Machine-learning estimates, not calculations

At the ML-r²SCAN+rVV10 level, a film of hexagonal Nd(0001) on orthorhombic Pd₂B(010) shows a work of separation of 3.2 J/m2. According to ML-r²SCAN+rVV10, Al₃Sc(111) on top of Mo-terminated MoB₂(0001) (remark: this method has passed no lab check, and failed one on pairs that react) has a work of separation of 3.9 J/m2. At the ML-r²SCAN+rVV10 level, a film of orthorhombic RuP₂(010) on rhombohedral Fe₂O₃(0001) shows a work of separation of 1.3 J/m2. At the ML-r²SCAN+rVV10 level, a film of NaCl-type HgPo(110) on tetragonal Nb₅Ge₃(110) shows a work of separation of 2.6 J/m2.